Predictions of a model fitted to DFT for possibly hypothetical materials (not calculations)

crystal & symmetry & functional & estimated E$_{gap}$ [eV] \\
\hline
CuVP$_2$Se$_6$ & P6$_3$ & ML-hybrid DFT (HSE06) & 1.5 \\